Surrogate-model predictions

When a nearest-neighbor pair of an extra, interstitial H atom and As at a Hf site in monoclinic HfO2 (P21/c) is calculated with ML-estimated HSE06 (remark: shallow levels aren't counted), the energy of the 0/-2 transition above the valence band top is 4.17 eV.